# Learned estimates of DFT results

Within ML-DFT (r2SCAN), Sc5Ti2In5 [Immm] is found to have a lowest plasmon energy of 13.3 eV.

Within ML-r2SCAN+U, Ca2NiTeO8 [Cmmm] is found to have a predicted electronic band gap E_g with SOC included of 0.83 eV.